Values estimated by a neural network

We ran ML-r2SCAN shifted to the HSE06 gap on InNbF6 (space group R-3) and found that its onset of direct absorption at 1 per μm is 3.99 eV. We ran ML-r2SCAN shifted to the HSE06 gap on Ca2As2O7 (space group P-1) and found that its onset of direct absorption at 1 per μm is 5.81 eV. When K2CuVS4 (space group Fddd) is calculated with ML-r2SCAN+rVV10 shifted to the HSE06 gap, the onset of direct absorption at 1 per μm is 2.49 eV. When Ba2I2Cl3O2F3 (space group P-1) is calculated with ML-r2SCAN+U+rVV10 shifted to the HSE06 gap, the onset of direct absorption at 1 per μm is 3.50 eV.